Surrogate-model predictions

SiC (P63mc), Sn migration by the interstitial mechanism, 4H, charge -2 by surrogate r²SCAN → migration barrier 2.1 eV